Estimates for ideal, clean interfaces

We ran estimated r2SCAN+rVV10 on a HfSi (001)/TaO2 (110) junction and found that its W_sep is 2.06 J m-2.
When a PdAs2 (110)/MoC (10-10) junction is calculated with estimated r2SCAN+rVV10, the W_sep is 2.39 J m-2.
When Ir(001) on Ti-ended Ti2AlC(0001) (211 MAX structure) is calculated with estimated r2SCAN+rVV10 (remark: this method has passed no lab check, and failed one on pairs that react), the W_sep is 6.98 J m-2.
When a Pm (0001)/SrGa2Te4 (010) junction is calculated with estimated r2SCAN+rVV10 (remark: this method failed a lab check: work of separation), the W_sep is 1.45 J m-2.
When a NbTe4 (100)/SrSn (001) junction is calculated with estimated r2SCAN+rVV10, the W_sep is 1.07 J m-2.
We ran estimated r2SCAN+rVV10 on a WSi2 (101)/Ag2BaGeS4 (110) junction (remark: this method failed a lab check: work of separation) and found that its W_sep is 1.23 J m-2.
When a Pt (111)/Ir2P (110) junction is calculated with estimated r2SCAN+rVV10, the W_sep is 3.76 J m-2.
We ran estimated r2SCAN+rVV10 on I4/mmm In(110) on Fm-3m Pd(100) and found that its W_sep is 3.51 J m-2.
We ran estimated r2SCAN+rVV10 on an AlB2 (10-11)/Rh2O3 (001) junction (remark: this method failed a lab check: work of separation) and found that its W_sep is 3.64 J m-2.
When a B13C2 (0001)/rhombohedral MoS2 (0001) junction is calculated with estimated r2SCAN+rVV10 (remark: this method failed a lab check: work of separation), the W_sep is 1.28 J m-2.
When I4/mcm CoSn2(100) on Pm-3m SrMnO3(111) is calculated with estimated r2SCAN+rVV10 (remark: this method failed a lab check: work of separation), the W_sep is 1.48 J m-2.
When Fm-3m Cs2SnCl6(110) on R-3m RbDyS2(0001) is calculated with estimated r2SCAN+rVV10, the W_sep is 0.24 J m-2.